Surrogate-model predictions for materials that may not exist (not simulated directly):

[ML-HSE06 hybrid DFT] PbCa₄RbI₅N₂ in Pmm2: ε∞ = 4.43
[ML-r2SCAN+rVV10] Pt₂RhAs₇F₂₄ in R3m, (101̄4) surface plane: specific surface energy = 0.21 J m-2
[ML-r2SCAN+rVV10 with HSE06 band edges] TlBiS₂ (011̄2) on SnF₄ (001): ΔEv (TlBiS₂ relative to SnF₄) = 5.39 eV
[ML-r2SCAN+rVV10] a-Te₀.₇₂In₀.₁₈Ge₀.₁ (remark: a learned potential made the glass): modulus of elasticity = 22.8 GPa
[ML-r2SCAN meta-GGA] RbYTe₂O₈ in P2/c: hole effective mass mp* = 4.4 m₀
[ML-r2SCAN meta-GGA] BaGa₅As₃Pd₁₈W₅ in P3̄c1: B0 = 143 GPa
[ML-r2SCAN meta-GGA] WSi/a-HfO₂ interface, with 4.5 interfacial O atoms per nm² (remark: a learned potential made the glass; this method failed a lab check): EWF = 4.38 eV
[ML-r2SCAN+rVV10] PdBi₂/WSSe monolayer (Se side down) contact: unrelaxed separation energy per unit area = 0.33 J m-2
[ML-RPBE] ordered Hf₀.₅Ti₀.₅N in R3̄m, (0001) surface plane: energy of adsorption of CO (GGA-RPBE) = -1.75 eV
[ML-HSE06 hybrid DFT] Zr₂Y₂CeK₂O₁₀ in I4/mmm: ε∞ = 3.67
[ML-r2SCAN+rVV10] Al(111) on ZrC(110) (rock salt structure) (remark: this method failed a lab check): W_sep = 3.67 J m-2
[ML-r2SCAN+rVV10 with HSE06 band edges] interface between Ta (110) and CaWO₄ (001): Schottky barrier height for electrons = 1.18 eV
[ML-r2SCAN+rVV10] Mg₁₆GeTeSeS₁₅ in Imm2, (010) surface plane: VBM depth below vacuum = 4.91 eV
[ML-r2SCAN+rVV10 with HSE06 band edges] R-3 MgTiO3(10-14) on Pmn21 Te2SO7(010): ΔEv (MgTiO₃ relative to Te₂SO₇) = 1.58 eV
[ML-r2SCAN+rVV10] bilayer P2Te2Se (remark: this method failed a lab check): work of separation W_sep = 0.330 J m-2
[ML-r2SCAN meta-GGA] H₁₀C₁₅N₃ClO₂ in C222₁, (011) surface plane, from the bulk band edges: VBM depth below vacuum = 6.02 eV